Compound; Method; Unrelaxed separation energy per unit area [J m-2]
monolayer WSSe (S side down) on Ta(111); ML-r2SCAN+rVV10; 2.2
Zn(10-10) contact to monolayer antimonene; ML-r2SCAN+rVV10; 0.4
monolayer MoS2 on Cr(100); ML-r2SCAN+rVV10; 3.4
Os(0001) contact to monolayer BiOI; ML-r2SCAN+rVV10; 0.7